Estimated by a model fitted to DFT

Crystal & Case & Theory & Result \\
\hline
polar orthorhombic HfO2 & Ba in place of one Hf atom next to a F_i interstitial & estimated HSE06 & binding energy (positive if they attract) (Ba_Hf(0) + F_i(0) → Ba_Hf–F_i(0)) 1.35 eV \\
diamond cubic Si & complex of Cl substituting for Si and interstitial Ni & surrogate HSE06 & binding energy of the +3 complex 0.09 eV \\
β-Ga2O3 & complex of silicon on the gallium site and interstitial sodium & ML-HSE06 & binding energy (positive if they attract) (Fermi level at the conduction band's bottom) -0.39 eV \\
4H-SiC & Al at a site normally held by Si directly beside the Zn-on-Si substitution & ML-predicted HSE06 & binding energy (positive if they attract) (Al_Si(0) + Zn_Si(0) → Al_Si–Zn_Si(0)) 0.28 eV \\